Surrogate-model predictions

Task: estimate the surrogate HSE06 result for one F atom in an interstitial position with an interstitial C atom as its nearest neighbour in monoclinic HfO2 (remark: shallow levels aren't counted).
Answer: E(+1/0) − E_VBM 3.25 eV

Task: estimate the ML-predicted HSE06 result for P on Ge's site next to interstitial Cl in rutile GeO2 (remark: shallow levels aren't counted).
Answer: transition level above valence band (+2/0) 2.57 eV

Task: estimate the ML-predicted HSE06 result for a nitrogen atom occupying a carbon site beside manganese on the silicon site in 3C-SiC (remark: shallow levels aren't counted).
Answer: +2/+1 level, VBM-referenced 0.15 eV

Q: What does ML-estimated HSE06 give for a complex of Ag at an Al site and a N_i interstitial in wurtzite AlN (remark: shallow levels aren't counted)?
A: The transition level for +2/+1 relative to the VBM is 0.63 eV.

Q: What does surrogate HSE06 give for Al at a site normally held by Zr and the Si_Zr substitutional defect on neighbouring sites in HfZrO4 [Pc] (an ordered alloy) (remark: shallow levels aren't counted)?
A: The +2/+1 level relative to the VBM is 0.57 eV.

Task: estimate the ML-estimated HSE06 result for substitutional Hf on the Zr sublattice paired with Na at a Zr site in monoclinic ZrO2 [P21/c] (remark: shallow levels aren't counted).
Answer: -1/-3 level relative to the VBM 1.63 eV

Q: What does ML-estimated HSE06 give for substitutional Sb on the Ga sublattice next to a vacant N site in wurtzite GaN (remark: shallow levels aren't counted)?
A: The +2/+1 ionization level above the VBM is 1.87 eV.

Q: What does ML-HSE06 give for the Zr_Ga-Be_i complex in β-Ga2O3 (remark: shallow levels aren't counted)?
A: The location of ε(+3/+1) above the valence band edge is 3.6 eV.

Task: estimate the ML-estimated HSE06 result for a Ni atom occupying a Ti site next to an O interstitial in anatase TiO2 [I41/amd] (remark: shallow levels aren't counted).
Answer: +3/+2 charge-state transition energy above the VBM 0.66 eV

Q: What does ML-predicted HSE06 give for a nearest-neighbor pair of substitutional Sn on the Al sublattice and Hf on the Al site in α-Al2O3 [R-3c] (remark: shallow levels aren't counted)?
A: The 0/-1 thermodynamic level (from VBM) is 7.08 eV.

Task: estimate the surrogate HSE06 result for the V_P-K_i complex in zinc-blende InP [F-43m] (remark: shallow levels aren't counted).
Answer: thermodynamic +2/0 level above the valence band 0.79 eV

Task: estimate the ML-HSE06 result for a complex of Cl replacing a Sb atom and a Ti atom occupying a Ga site in GaSb-I (remark: shallow levels aren't counted).
Answer: +2/+1 level relative to the VBM 0.04 eV

Q: What does ML-estimated HSE06 give for Fe at a site normally held by Si in the first coordination shell of the Ga-on-Si substitution in alpha-quartz SiO2 [P3221] (remark: shallow levels aren't counted)?
A: The 0/-1 thermodynamic level (from VBM) is 2.08 eV.

Q: What does ML-predicted HSE06 give for the complex formed by the Mn interstitial and the vanadium interstitial in diamond cubic Si (remark: shallow levels aren't counted)?
A: The charge-state transition level (+1/0) referenced to the VBM is 0.79 eV.

Q: What does ML-predicted HSE06 give for Sn on C's site next to interstitial K in C [Fd-3m] (remark: shallow levels aren't counted)?
A: The thermodynamic +1/-1 level above the valence band is 5.12 eV.

Q: What does surrogate HSE06 give for a Fe_Sc substitution paired with a Cu_i interstitial in cubic Sc2O3 [Ia-3] (remark: shallow levels aren't counted)?
A: The +1/0 level, VBM-referenced is 2.87 eV.